Formula & Space group & Theory & Ranganathan–Ostoja-Starzewski anisotropy index \\
\hline
Mg$_5$Ru$_6$Co & Cmmm & ML-r2SCAN & 0.6 \\
Zr$_6$Al$_2$Zn$_{17}$Ir$_4$Au$_8$ & F-43m & ML-r2SCAN & 0.23 \\
In2SbPo & P63/m & ML-r2SCAN+rVV10 & 0.6 \\
Fe$_{10}$Co$_5$Ge$_9$ & I-42m & ML-r2SCAN & 0.7 \\
Cu$_2$ZnLa$_2$O$_6$ & P2$_1$/c & ML-r2SCAN & 0.6 \\
Sr$_3$GeRuO$_7$ & I4mm & ML-r2SCAN & 0.17 \\
LaHf$_2$ & R-3m & ML-r2SCAN & 0.4 \\
SrCo$_2$P$_4$ & I4/mmm & ML-r2SCAN & 0.19 \\
Pt$_3$GaPd$_2$ & Cmmm & ML-r2SCAN & 1.0 \\
Li$_2$Ga$_2$SeS$_3$ & C2 & ML-r2SCAN & 0.9 \\
Mg$_2$AlSi$_2$ & P4/mbm & ML-r2SCAN & 0.5 \\
Ta$_3$CoSi$_4$ & R3 & ML-r2SCAN & 0.11 \\
CaMgIn$_4$Sn$_2$N$_8$ & I-42m & ML-r2SCAN & 1.4 \\
Sr3Se2O & Immm & ML-r2SCAN+rVV10 & 0.6 \\
LaOsCl & P-3m1 & ML-r2SCAN+rVV10 & 3 \\
Y$_2$Rh$_3$Zn & R-3m & ML-r2SCAN & 1.1 \\
V$_2$ZnNiB$_4$Mo$_2$ & Cm & ML-r2SCAN & 0.17 \\
BaMg$_4$Au$_2$ & P4$_2$/mnm & ML-r2SCAN & 0.6 \\
Gd2Be2V2IrRu3 & P1 & ML-r2SCAN & 0.5 \\
Ag$_{15}$In$_4$Ga & P4/mmm & ML-r2SCAN & 2.3 \\
U$_2$OsSi$_3$ & P6$_3$/mmc & ML-r2SCAN & 0.20 \\
K4La2Sc24O3 & C2 & ML-r2SCAN & 0.5 \\
CaMg4Zn2 & Cmmm & ML-r2SCAN & 5 \\
Sr$_2$Cu$_2$O$_3$ & Fdd2 & ML-r2SCAN & 0.6 \\